compound  symmetry  method  result
TcH₆C₃S₄N  C2/m, monoclinic  ML-r2SCAN, quasi-harmonic to first order  mean linear thermal expansion coefficient at 300 K from r2SCAN 25.2 ppm/K
AcCrSeBr  P1̄, triclinic  ML-r2SCAN, quasi-harmonic to first order  mean linear thermal expansion coefficient at 300 K from r2SCAN 16.9 ppm/K
Mn3CdCuPt3  Fmm2  ML-r2SCAN, quasi-harmonic to first order  mean linear thermal expansion coefficient at 300 K from r2SCAN 12.7 ppm/K
Sc₉Rh₃O₂  P3̄m1, trigonal  ML-r2SCAN, quasi-harmonic to first order  mean linear thermal expansion coefficient at 300 K from r2SCAN 11.2 ppm/K
Sr3Sc2Cu2PtO10  C2/m  ML-DFT (r2SCAN)  orientation-averaged linear expansion coefficient α(300 K) 10.0 ppm/K
A15 Mo₃Ir  -  ML-r2SCAN, quasi-harmonic to first order  mean linear thermal expansion coefficient at 300 K from r2SCAN 6.2 ppm/K
CaLa₆Ge₃N₂  Fmm2, orthorhombic  ML-r2SCAN, quasi-harmonic to first order  mean linear thermal expansion coefficient at 300 K from r2SCAN 10.6 ppm/K
LiCu₃  Pm3̄m, cubic  ML-r2SCAN, quasi-harmonic to first order  mean linear thermal expansion coefficient at 300 K from r2SCAN 18.6 ppm/K
Co₂CuTe₃O  P2₁/m, monoclinic  ML-r2SCAN, quasi-harmonic to first order  mean linear thermal expansion coefficient at 300 K from r2SCAN 15.6 ppm/K
Y3O2  P42/mnm  ML-DFT (r2SCAN)  orientation-averaged linear expansion coefficient α(300 K) 8.3 ppm/K
KNaTe  Pnma  ML-r2SCAN+rVV10, quasi-harmonic to first order  mean linear thermal expansion coefficient at 300 K from r2SCAN 27.0 ppm/K
Ru₂MnGa  Fm3̄m, cubic  ML-DFT (r2SCAN)  orientation-averaged linear expansion coefficient α(300 K) 8.3 ppm/K
MgCo₂Ru₆O₁₈  P4/mmm, tetragonal  ML-DFT (r2SCAN)  orientation-averaged linear expansion coefficient α(300 K) 6.1 ppm/K
SrIn₂GeSi  P3m1, trigonal  ML-DFT (r2SCAN)  orientation-averaged linear expansion coefficient α(300 K) 12.1 ppm/K
Nb2GaC  P63/mmc  ML-r2SCAN, quasi-harmonic to first order  mean linear thermal expansion coefficient at 300 K from r2SCAN 6.8 ppm/K
Hg5Pd6Zn4Si16  I4/mmm  ML-r2SCAN, quasi-harmonic to first order  mean linear thermal expansion coefficient at 300 K from r2SCAN 12.1 ppm/K
Y₅ZnRh₃  P6₃/mcm, hexagonal  ML-DFT (r2SCAN)  orientation-averaged linear expansion coefficient α(300 K) 12.1 ppm/K
MgZn₃TiB₃P₃O₁₈  P6̄c2, hexagonal  ML-r2SCAN, quasi-harmonic to first order  mean linear thermal expansion coefficient at 300 K from r2SCAN 2.7 ppm/K
Gd₃AlO₆  Cmc2₁, orthorhombic  ML-DFT (r2SCAN)  orientation-averaged linear expansion coefficient α(300 K) 8.4 ppm/K
B₂O₃  P2₁/c, monoclinic  ML-r2SCAN, quasi-harmonic to first order  mean linear thermal expansion coefficient at 300 K from r2SCAN 12.1 ppm/K
Si24PoSe47  P1  ML-r2SCAN, quasi-harmonic to first order  mean linear thermal expansion coefficient at 300 K from r2SCAN 15.1 ppm/K
Sc2Ir2Pd  P4/mbm  ML-DFT (r2SCAN)  orientation-averaged linear expansion coefficient α(300 K) 9.5 ppm/K
Fe₇Co₂SiBAs  C2/m, monoclinic  ML-DFT (r2SCAN)  orientation-averaged linear expansion coefficient α(300 K) 12.0 ppm/K
MnNi₄Zn₃  Im3̄m, cubic  ML-r2SCAN, quasi-harmonic to first order  mean linear thermal expansion coefficient at 300 K from r2SCAN 13.1 ppm/K